ML estimates (not simulated directly).

We ran ML-r2SCAN+U on triclinic Li2Mn2InF9 (lithium manganese indium fluoride) [P1, triclinic] and found that its bulk modulus K is 59 GPa.